ML-r2SCAN+rVV10 gives a-In32Te45Se23 (at.%) (remark: a learned potential made the glass) a mass density (ρ) of 5.6 g/cm^3.
ML-r2SCAN+rVV10 predicts that a-ZnO–WO3–MgO–In2O3 (36 mol% ZnO, 25.8 mol% WO3, 25.8 mol% MgO, 12.4 mol% In2O3) (remark: a learned potential made the glass) has a mass density (ρ) of 6.0 g/cm^3.
ML-r2SCAN+rVV10 gives a-Si0.91Al0.09O1.78N0.11 (remark: a learned potential made the glass) a mass density (ρ) of 2.3 g/cm^3.
ML-r2SCAN+rVV10 gives amorphous Zn38In32Ga30 oxide (remark: a learned potential made the glass) a mass density (ρ) of 5.9 g/cm^3.
ML-r2SCAN+rVV10 predicts that amorphous Ge12Sb21S67 (remark: a learned potential made the glass) has a mass density (ρ) of 3.3 g/cm^3.
ML-r2SCAN+rVV10 gives a-Ge14Sb26Te14Se46 (at.%) (remark: a learned potential made the glass) a mass density (ρ) of 5.1 g/cm^3.
ML-r2SCAN+rVV10 gives a-Ge41Si17Se42 (at.%) (remark: a learned potential made the glass) a mass density (ρ) of 4.3 g/cm^3.
ML-r2SCAN meta-GGA gives Co79Si12P9 metallic glass (at.%) (remark: a learned potential made the glass) a mass density (ρ) of 8.0 g/cm^3.
ML-r2SCAN meta-GGA predicts that a-Co65Cr14O21 (at.%) (remark: a learned potential made the glass) has a mass density (ρ) of 7.5 g/cm^3.
ML-r2SCAN+rVV10 gives amorphous Ti58Al42 oxide (remark: a learned potential made the glass) a mass density (ρ) of 3.7 g/cm^3.
ML-r2SCAN+rVV10 gives amorphous Ta69Y27Pd4 oxide (remark: a learned potential made the glass) a mass density (ρ) of 7.2 g/cm^3.
ML-r2SCAN+rVV10 gives a-Al2O3–SrO (40.8 mol% Al2O3, 59.2 mol% SrO) (remark: a learned potential made the glass) a mass density (ρ) of 3.7 g/cm^3.